# Estimates from a network trained on simulations for real and hypothetical materials

crystal & symmetry & functional & remark & result \\
\hline
AlP–ZnSe$_{0.6875}$S$_{0.3125}$ heterointerface grown on GaAs(001) & - & ML-HSE06 with spin–orbit coupling & this method failed a lab check & VBO (first layer relative to the second layer) 0.18 eV \\
Bi$_3$SbS$_6$ & Pc & ML-r²SCAN+rVV10 & - & effective mass (holes) 1.42 m0 \\
Ti$_3$Zn$_3$N & Fd$\bar{3}$m & ML-DFT-r2SCAN & without LO-TO splitting & highest-frequency Γ mode without LO–TO splitting 557 cm^-1 \\
NaSb$_2$F$_7$ & Pnma & ML-r²SCAN+rVV10 & - & conduction-band effective mass 1.34 m0 \\
amorphous As44Ge38S18 & - & ML-r²SCAN+D3 & a learned potential made the glass & form. energy -0.01 eV/atom \\
crystalline TaZrC$_2$–a-ZrO$_2$ interface, with 7 interfacial O atoms per nm² & - & ML-DFT-r2SCAN & a learned potential made the glass; this method failed a lab check & effective work function 3.65 eV \\
single-layer HfS$_2$ in contact with TaC(100) & - & ML-r²SCAN+rVV10 & - & unrelaxed work of separation W$_{sep}$ 1.04 J/m² \\
HgAgCeCl$_6$ & P$\bar{3}$1c & ML-r²SCAN+rVV10 & - & effective mass (holes) 22.5 m0 \\